Approximate values: calculated results with some random noise added.

Within the approximate PBE0 approximation, the E_bind for (C_Al–Zn_Al)′ from C_Al^{×} + Zn_Al′ (isolated defects minus complex) for C on Al's site next to Zn on Al's site in alpha-Al2O3 (R-3c) takes the value 0.4 eV.
The E_bind for (Ca_Hf–La_Hf)^{×} from Ca_Hf^{×} + La_Hf^{×} (isolated defects minus complex) that approximate DFT-HSE06 assigns to a Ca–La defect pair (Ca_Hf–La_Hf) in baddeleyite-type hafnium dioxide (remark: the host may rearrange around Ca_Hf–La_Hf(0); the host may rearrange around Ca_Hf(0)) is 1.17 eV.
Estimated E_bind for (F_O–H_i)′′ from F_O′ + H_i′ (isolated defects minus complex) for a F–H defect pair (F_O–H_i) in quartz (silicon dioxide) (P3_221) (approximate PBE0): about -0.86 eV.
We report the approximate DFT-HSE06 E_bind for E_F at the VBM (isolated defects minus complex) for an Al–Mn defect pair (Al_Ga–Mn_Ga) in α-gallium(III) nitride as 0.0 eV.
The approximate DFT-HSE06 functional places the E_bind for (Ti_Hf–Y_Hf)^{•} from Ti_Hf^{•} + Y_Hf^{×} (isolated defects minus complex) for a Ti–Y defect pair (Ti_Hf–Y_Hf) in polar orthorhombic hafnium dioxide (Pca2_1) (remark: the host may rearrange around Ti_Hf–Y_Hf(+1)) at 0.58 eV.
For reference, the approximate DFT-HSE06 E_bind for E_F at the VBM (isolated defects minus complex) for a Zn–H defect pair (Zn_Ga–H_i) in CuAu-type InGaAs2 (alloy with ordered site occupancy) is 0.59 eV.
If approximate PBE0 is used for a Zr–vacancy defect pair (Zr_Y–V_O) in cubic yttrium(III) oxide, the resulting E_bind for (Zr_Y–V_O)^{••} from Zr_Y^{•} + V_O^{•} (isolated defects minus complex) is about 0.14 eV.
We consider a Cl–H defect pair (Cl_O–H_i) in m-zirconium oxide, for which the approximate PBE0 E_bind for (Cl_O–H_i)^{••} from Cl_O^{•} + H_i^{•} (isolated defects minus complex) is -0.1 eV.
With the approximate PBE0 functional, the E_bind for (La_Hf–Ta_Hf)^{×} from La_Hf′ + Ta_Hf^{•} (isolated defects minus complex) for a La–Ta defect pair (La_Hf–Ta_Hf) in monoclinic hafnium zirconate (Pc, alloy with ordered site occupancy) works out to -0.02 eV.
At the approximate PBE0 level, the E_bind for (H_i–H_i)^{×} from H_i′ + H_i^{•} (isolated defects minus complex) for interstitial H next to interstitial H in wurtzite AlN (P63mc) is about 1.22 eV.
Evaluating the E_bind for (C_O–V_O)^{×} from C_O′ + V_O^{•} (isolated defects minus complex) for a C–vacancy defect pair (C_O–V_O) in α-aluminium oxide (R-3c) with approximate DFT-r2SCAN gives about 1.53 eV.
Entry for S on N's site next to a vacancy of N in wurtzite GaN (P63mc): approximate DFT-HSE06 E_bind for E_F at midgap (isolated defects minus complex) = about -0.3 eV.
Evaluating the E_bind for (B_Si–La_Hf)^{•} from B_Si^{•} + La_Hf^{×} (isolated defects minus complex) for a B–La defect pair (B_Si–La_Hf) in zircon-type hafnium orthosilicate (remark: the host may rearrange around B_Si–La_Hf(+1)) with approximate PBE0 gives 1.02 eV.
Within the approximate DFT-r2SCAN approximation, the E_bind for (Sr_Hf–Ta_Hf)′ from Sr_Hf′′ + Ta_Hf^{•} (isolated defects minus complex) for Sr on Hf's site next to Ta on Hf's site in HfZrO4 (Pc, an ordered alloy) takes the value 0.5 eV.
